Estimated by a model fitted to DFT

orthorhombic Pd2B(101) on top of α2-Ti3Al(0001) / ML-predicted r²SCAN+rVV10 / work of separation 4.39 J/m²
Fe(110) on Ta-ended TaB2(0001) (aluminium diboride structure) / ML-predicted r²SCAN+rVV10 (remark: this method has passed no lab check, and failed one on pairs that react) / work of separation 5.12 J/m²
Hf(0001)/corundum-type Al2O3(11−20) interface / ML-predicted r²SCAN+rVV10 (remark: this method failed a lab check: a work of adhesion's change between two substrates) / work of separation 2.3 J/m²
oP10-CrB4(001) on top of L12 NbIr3(111) / ML-predicted r²SCAN+rVV10 / work of separation 4.8 J/m²
α-Ti2Se(100) on top of tetragonal NbAs(001) / ML-predicted r²SCAN+rVV10 / work of separation 3.97 J/m²
Ti(0001)/LaGaO3(120) interface / ML-predicted r²SCAN+rVV10 (remark: this method failed a lab check: a work of adhesion's change between two substrates) / work of separation 3.28 J/m²
P-3m1 SrZn2As2(10-11) on P-3m1 Nd2O2Se(01-11) / ML-predicted r²SCAN+rVV10 / work of separation 0.83 J/m²
tetragonal Ni2B(110) on top of rhombohedral Bi2Se3(0001) / ML-predicted r²SCAN+rVV10 (remark: this method failed a lab check: work of separation) / work of separation 1.68 J/m²